Machine-learning estimates, not calculations

compound & case & functional & result \\
\hline
monoclinic HfO2 & Be_Hf-C_Hf pair & estimated HSE06 & binding energy (positive if they attract) (Be_Hf(+1) + C_Hf(+1) → Be_Hf–C_Hf(+2)) 1.4 eV \\
3C-SiC & nearest-neighbor pair of interstitial Co and a N atom occupying a C site & surrogate HSE06 & pair binding energy at total charge +1 -0.4 eV \\